# Approximate values from a learned model for real and hypothetical materials (not first-principles results)

Crystal & Symmetry & Functional & Interconnect figure of merit ρλ [×10⁻¹⁶ Ω m²] \\
\hline
TbFe6Ge6 & Cmcm & ML-r2SCAN & 35.4 \\
LiPtPb4 & I4/mcm & ML-r2SCAN & 19.0 \\
Ni3Y3Zn8 & Immm & ML-r2SCAN & 15.2 \\
AgLa2Mg6 & Fm-3m & ML-r2SCAN & 20.9 \\
AlPb5Te4 & I4/m & ML-r2SCAN+rVV10 & 29.4 \\
Al3PtY2 & R-3m & ML-r2SCAN & 14.1 \\
Ag3BaPt & I4mm & ML-r2SCAN & 20.8 \\
Th4GeSb3C6 & R3c & ML-r2SCAN & 31.8 \\
CaGa3Mn & I-4m2 & ML-r2SCAN & 22.8 \\
Al3Se3Sr10 & P-62m & ML-r2SCAN & 87 \\
Al4Pt & P6_3/m & ML-r2SCAN & 19.9 \\
Y4SiSn2Ge4N & Amm2 & ML-r2SCAN & 19.7 \\
Sc2AgPt2 & P4/mbm & ML-r2SCAN & 13.1 \\
N2P2Se4TaTi3 & P1 & ML-r2SCAN & 49.0 \\
NaHo3Sc4GaOs3 & Pnma & ML-r2SCAN & 36.2 \\
BiAg2In3 & Pmc21 & ML-r2SCAN & 17.9 \\
Ca13Co2Hg2NiPt2 & Amm2 & ML-r2SCAN & 42.8 \\
Al3B2Ni4 & P6_3/mmc & ML-r2SCAN & 14.1 \\
Nb5Cu4Ag4 & I4/m & ML-r2SCAN & 16.6 \\
NiPdZn & C2/m & ML-r2SCAN & 11.3 \\
Ga5ReTa & Cmcm & ML-r2SCAN+rVV10 & 24.7 \\
In4Pt2Ag & R-3m & ML-r2SCAN & 11.6 \\
CoSi3Sr2 & Fddd & ML-r2SCAN & 37.1 \\
TaAl13 & Fm-3c & ML-r2SCAN & 24.1 \\